Compound & Space group & Functional & Largest longitudinal e [C/m²] \\
\hline
barium iron gallium oxide BaFe$_2$Ga$_2$O$_7$ & C2 & ML-r²SCAN & 0.86 \\
potassium tantalum thallium telluride K$_2$TaTlTe$_4$ & P4bm & ML-r2SCAN+rVV10 and r2SCAN & 0.25 \\
LuBi(AsO$_4$)$_2$ & I-4m2 & ML-r²SCAN & 0.39 \\
ordered MgSnAs$_{0.5}$P$_{1.5}$ & C2 & ML-r2SCAN+rVV10 and r2SCAN & 0.15 \\
Y7RhTiO8 & F-43m & ML-r²SCAN & 0.52 \\
cadmium indium selenide Cd$_2$In$_2$Se$_5$ & P6$_3$mc & ML-r2SCAN+rVV10 and r2SCAN & 0.52 \\
BaCdS2 & Cm & ML-r2SCAN+rVV10 and r2SCAN & 0.57 \\
zinc manganese cobalt oxide ZnMnCo$_4$O$_8$ & F-43m & ML-r2SCAN+U and HSE06 & 0.09 \\
H$_2$SO$_4$ & I-42m & ML-r²SCAN & 0.08 \\
BaAg2SiTe2Se2 & C2 & ML-r2SCAN+rVV10 and r2SCAN & 0.47 \\
ordered Cd$_{0.5}$Zn$_{0.5}$O & I-42d & ML-r²SCAN & 1.05 \\
cobalt aluminum tin oxide CoAl$_2$SnO$_6$ & R3 & ML-r2SCAN+U and HSE06 & 0.33 \\
Ca4Te2S & I-42d & ML-r²SCAN & 0.30 \\
SrGa$_2$SiS$_6$ & C2 & ML-r²SCAN & 0.53 \\
ordered Cd$_{0.125}$Hg$_{0.875}$Se & F-43m & ML-r²SCAN & 0.33 \\
hafnium platinum germanide HfPtGe & F-43m & ML-r²SCAN & 0.19 \\
ordered Hg$_{0.5}$Zn$_{0.5}$Se & P-4m2 & ML-r2SCAN+rVV10 and r2SCAN & 0.36 \\
BaGeTeS & Cc & ML-r2SCAN+rVV10 and r2SCAN & 0.40 \\
platinum tin selenide PtSnSe & Pca2$_1$ & ML-r²SCAN & 0.22 \\
calcium iron sulfide Ca$_5$Fe$_4$S$_{11}$ & Pmn2$_1$ & ML-r2SCAN+rVV10 and HSE06 & 0.21 \\
C17H15BrO2 & P21 & ML-r²SCAN & 0.08 \\
BaCu$_2$GeSe$_4$ & Ama2 & ML-r²SCAN & 0.15 \\
MgBeSi$_2$As$_4$ & I-4 & ML-r²SCAN & 0.07 \\
Mg$_2$SbPO$_7$ & Cm & ML-r²SCAN & 1.16 \\